Machine-learning estimates, not calculations

We ran estimated hybrid DFT (HSE06) on a Na dopant on a Hf site adjacent to an Al dopant on a Hf site in o-HfO₂ (#29) (remark: shallow levels aren't counted) and found that its (0/-) CTL above the VBM is 1.05 eV.
When Li at an interstitial site adjacent to Be at an interstitial site in m-ZrO₂ is calculated with estimated hybrid DFT (HSE06) (remark: shallow levels aren't counted), the (+/-) CTL above the VBM is 4.84 eV.